KBi2TaPb2O10 (space group No. 2), (001) face / ML-DFT-r2SCAN / surface energy 0.48 J m⁻²
FePd3GaRe (space group P3m1), (11-20) surface / ML-RPBE / DFT (RPBE) adsorption energy for H* -0.49 eV
Mg3Mn2N4 (magnesium manganese nitride) (space group No. 8) / ML-DFT-r2SCAN / plasma frequency ωp 1.49 eV
AlSiTe (space group No. 166), (0001) face / ML-r²SCAN+rVV10 / ionization potential 4.97 eV
Cs10Rb2LiCaBr15 (space group No. 36) / ML-r²SCAN+rVV10 / E_form -2.04 eV/atom
KLiMgSiS4 (space group No. 29), promethium at the lithium position / ML-DFT-HSE06 (remark: further charges may be stable; 4f levels left out) / trap level Et − Ev (0/-) 4.11 eV
Th3AlC2 (thorium aluminum carbide) (space group No. 194), neutral carbon vacancy, C-rich chemical potentials / ML-DFT-r2SCAN / formation energy 1.26 eV
potassium hexabromoselenate(IV) (space group No. 128), bromine vacancy / ML-DD-RSH-CAM (remark: further charges may be stable) / trap level Et − Ev (+/0) 1.83 eV
Ga12Si5Bi8Te40 (space group No. 122) / ML-DD-RSH-CAM with spin-orbit coupling / estimated Eg 1.07 eV
AlSb(110)/NiP3 interface / ML-r²SCAN with HSE06 band edges (remark: this method failed a lab check) / Schottky barrier Φn 0.89 eV
Na5CaTaP4 (space group Cc), (102) surface / ML-DFT-r2SCAN / ionization potential 3.01 eV
β-(AlxGa1−x)2O3 (x = 0.25)/β-AlxIn1−xGaO3 (x = 0.75) heterojunction on β-Ga2O3(010) / an ML model of a dielectric-dependent hybrid + spin-orbit coupling (remark: this method failed a lab check) / barrier height for holes going from β-Al0.5Ga1.5O3 to β-Al0.75In0.25GaO3 0.06 eV
a-B0.6P0.4O1.9 in contact with Si / ML-r²SCAN with hybrid band edges (remark: a learned potential made the glass; this method failed a lab check) / electron tunneling barrier 3.89 eV
SrZn2MoN4 (strontium zinc molybdenum nitride) (space group No. 7), 300 K / ML-DFT-r2SCAN / κ_lat without phonon-isotope scattering 4.3 W m-1 K-1
KTa0.75Sb0.25O3/Sr0.5Pb0.5Hf0.5Ge0.5O3 on BiScO3(001) / an ML model of a dielectric-dependent hybrid + spin-orbit coupling (remark: this method failed a lab check) / barrier height for holes going from KTa0.75Sb0.25O3 to Sr0.5Pb0.5Hf0.5Ge0.5O3 -1.07 eV
TaVNi2B2 (tantalum vanadium nickel boride) (space group No. 10) / ML-DFT-r2SCAN / incompressibility 271 GPa